TiTl gate on a-HfSiO4
functional: ML-r²SCAN
remark: a learned potential made the glass; this method failed a lab check
effective work function: 4.1 eV

crystalline Re3Cr gate on a-ZrO2, with 4.5 O/nm² at the interface
functional: ML-r²SCAN
remark: a learned potential made the glass; this method failed a lab check
effective work function: 4.5 eV

W3Nb gate on a-ZrO2
functional: ML-r²SCAN
remark: a learned potential made the glass; this method failed a lab check
effective work function: 4.0 eV

crystalline NbMoN2 on amorphous HfSiO4
functional: ML-r²SCAN
remark: a learned potential made the glass; this method failed a lab check
effective work function: 4.0 eV

V3Zr gate on a-Al2O3
functional: ML-r²SCAN
remark: a learned potential made the glass; this method failed a lab check
effective work function: 3.7 eV

Ir3Pb gate on a-HfO2, with 2 O/nm² at the interface
functional: ML-r²SCAN
remark: a learned potential made the glass; this method failed a lab check
effective work function: 4.9 eV

crystalline TiIrN2 gate on a-ZrO2
functional: ML-r²SCAN
remark: a learned potential made the glass; this method failed a lab check
effective work function: 4.0 eV

Al3Ca gate on a-HfSiO4
functional: ML-r²SCAN
remark: a learned potential made the glass; this method failed a lab check
effective work function: 3.7 eV

LaTc on amorphous SiO2
functional: ML-r²SCAN
remark: a learned potential made the glass; this method failed a lab check
effective work function: 3.0 eV

Tc3Re on amorphous ZrO2
functional: ML-r²SCAN
remark: a learned potential made the glass; this method failed a lab check
effective work function: 4.2 eV

crystalline Pt3Nb gate on a-Al2O3, with 7 O/nm² at the interface
functional: ML-r²SCAN
remark: a learned potential made the glass; this method failed a lab check
effective work function: 6.0 eV

MgSc on amorphous ZrO2 with 7 O/nm² between them
functional: ML-r²SCAN
remark: a learned potential made the glass; this method failed a lab check
effective work function: 3.5 eV

crystalline Ir3Cu gate on a-ZrO2
functional: ML-r²SCAN
remark: a learned potential made the glass; this method failed a lab check
effective work function: 4.9 eV

Bi3Y gate on a-HfO2
functional: ML-r²SCAN
remark: a learned potential made the glass; this method failed a lab check
effective work function: 3.7 eV

Ti3Sb gate on a-SiO2
functional: ML-r²SCAN
remark: a learned potential made the glass; this method failed a lab check
effective work function: 4.0 eV

NbSi3 gate on a-HfO2, with 7 O/nm² at the interface
functional: ML-r²SCAN
remark: a learned potential made the glass; this method failed a lab check
effective work function: 4.0 eV